Properties predicted by machine learning for possibly hypothetical materials (not calculations):

Hf$_{2}$Ti$_{2}$Fe$_{2}$O$_{11}$ (#72) by ML-DFT (r2SCAN) → electron effective mass 16 m0
NbFe$_{3}$Cl$_{4}$O$_{5}$ (#15) by ML-r2SCAN+U → electron effective mass 12 m0
cubic VTaAs2O6(As2O7) (I-43m) by ML-DFT (r2SCAN) → electron effective mass 11 m0
Ca$_{3}$HfO$_{5}$ (#86) by ML-DFT (r2SCAN) → electron effective mass 0.8 m0
RbSnBi (#186) by ML-r2SCAN+rVV10 → electron effective mass 0.16 m0
Ce3MnH8I2F6 (C2/m) by ML-r2SCAN+U+rVV10 → electron effective mass 31 m0
Li$_{5}$NbO$_{4}$ (#81) by ML-HSE06 with spin-orbit coupling where it matters, over all directions → electron effective mass 1.4 m0
C12H12BrIO2 (P-1) by ML-r2SCAN+rVV10 → electron effective mass 6 m0
ZrSi2O6 (C2/c) by ML-DFT (r2SCAN) → electron effective mass 8 m0
HgAs$_{2}$S$_{4}$ (#5) by ML-r2SCAN+rVV10 → electron effective mass 0.6 m0
Au$_{4}$SnP$_{8}$ (#88) by ML-DFT (r2SCAN) → electron effective mass 0.24 m0
Ba2SrCaTeSe3 (Pnma) by ML-r2SCAN+rVV10 → electron effective mass 0.5 m0
Ca3Sc2Po3O12 (Ia-3d) by ML-DFT (r2SCAN) → electron effective mass 1.2 m0
C$_{10}$H$_{8}$Br$_{2}$CdN$_{2}$ (#50) by ML-r2SCAN+rVV10 → electron effective mass 4 m0
Ca$_{2}$CrRe$_{2}$O$_{12}$ (#2) by ML-DFT (r2SCAN) → electron effective mass 12 m0
K$_{3}$PbIn$_{3}$O$_{8}$ (#166) by ML-DFT (r2SCAN) → electron effective mass 0.4 m0